Estimated by a model fitted to DFT

germanium, Ga on Ge's site next to Te on Ge's site
functional: ML-HSE06
binding energy (positive if they attract) (Fermi level at mid-gap): 0.83 eV

monoclinic HfO2, selenium replacing an oxygen atom paired with a tin atom occupying a hafnium site
functional: ML-estimated HSE06
binding energy (positive if they attract) (Se_O(+8) + Sn_Hf(0) → Se_O–Sn_Hf(+8)): -0.03 eV

alpha-quartz GeO2, interstitial Cr atom in the first coordination shell of P at a site normally held by Ge
functional: ML-HSE06
binding energy when E_F lies at the host's own trapped hole's level: -1.23 eV

3C-SiC, Na_C-O_C pair
functional: estimated HSE06
fixed-charge binding energy (q = +3): 0.6 eV

wurtzite GaN (space group P63mc), S occupying one N site next to the Ga vacancy
functional: surrogate HSE06
binding energy (positive if they attract) (Fermi level at the valence band's top): 1.11 eV

cubic ZnSe, F_Se-Sr_Zn pair
functional: surrogate HSE06
pair binding energy at total charge +1: 0.78 eV

wurtzite AlN (space group P63mc), Si on Al's site next to interstitial vanadium (V, which isn't a vacancy)
functional: ML-estimated HSE06
binding energy of the complex (p-type limit, EF = Ev, energy cost of separating the pair): -1.58 eV

β-Si3N4, Ga on Si's site next to Li on Si's site
functional: estimated HSE06
binding energy (positive if they attract) (Ga_Si(0) + Li_Si(0) → Ga_Si–Li_Si(0)): 0.71 eV

β-Ga2O3, nearest-neighbor pair of Li in place of one Ga atom and Cl in place of one O atom
functional: surrogate HSE06
pair binding energy for a Fermi level at the conduction band's bottom: 1.67 eV

α-SnO (space group P4/nmm), Mg substituting for Sn in the first coordination shell of a single Sc atom replacing Sn
functional: ML-estimated HSE06
binding energy at E_F = the valence band's top: 0.12 eV

InGaZnO4 (space group P2/m), Zn substituting for Ga in the first coordination shell of Sr on the Zn sublattice, an ordered alloy
functional: ML-HSE06
binding energy of the pair in charge state +1: 0.31 eV

rock-salt MgO, complex of the Ge-on-Mg substitution and a single Mn interstitial at nearest-neighbour separation
functional: ML-estimated HSE06
complex binding energy, Ge_Mg(-1) + Mn_i(0) → Ge_Mg–Mn_i(-1): 1.49 eV

HfZrO4 (space group Pc), extra, interstitial Fe atom next to an extra, interstitial O atom, an ordered alloy
functional: ML-estimated HSE06
pair binding energy at total charge 0: 1.21 eV

monoclinic ZrO2, Ge at a site normally held by Zr directly beside the P-on-Zr substitution
functional: surrogate HSE06
binding energy (positive if they attract) (between neutral defects): 1.04 eV

wurtzite BeO, Ag on Be's site next to interstitial K
functional: ML-HSE06
binding energy at E_F = the conduction band's bottom: 1.45 eV

hexagonal La2O3, Be_La-Zr_La complex
functional: surrogate HSE06
complex binding energy, Be_La(-1) + Zr_La(-1) → Be_La–Zr_La(-2): 0.42 eV

h-BN (space group P63/mmc), Mo_B-Mo_B pair
functional: estimated HSE06
defect-pair binding energy for Mo_B(+1) + Mo_B(+2) → Mo_B–Mo_B(+3): -0.88 eV

C (space group Fd-3m), one Co atom in place of a host C atom and Co on the C sublattice side by side
functional: ML-estimated HSE06
fixed-charge binding energy (q = +2): 1.51 eV

zinc-blende SiGe, P at a site normally held by Ge immediately neighbouring S at a site normally held by Si, an ordered alloy
functional: ML-HSE06
binding energy (Fermi level at the valence band's top): -0.42 eV

zinc-blende InP (space group F-43m), Ga at a site normally held by P adjacent to a single H interstitial
functional: surrogate HSE06
binding energy when E_F lies at the conduction band's bottom: 1.32 eV

zinc-blende CdTe, Br on the Te sublattice adjacent to a single Mn atom replacing Cd
functional: ML-HSE06
pair binding energy (Br_Te(+1) + Mn_Cd(-1) → Br_Te–Mn_Cd(0)): 0.65 eV

cuprite Cu2O, Ba on Cu's site next to Na on Cu's site
functional: ML-predicted HSE06
binding energy (positive if they attract) (Ba_Cu(+1) + Na_Cu(0) → Ba_Cu–Na_Cu(+1)): 0.16 eV

hafnon (HfSiO4), La substituting for Hf as a nearest neighbour of substitutional Ag on the Si site
functional: ML-HSE06
fixed-charge binding energy (q = +1): 0.47 eV

zinc-blende GaAs, extra F atom between lattice sites immediately neighbouring substitutional O on the As site
functional: ML-estimated HSE06
binding energy with pair and constituents neutral: 2.27 eV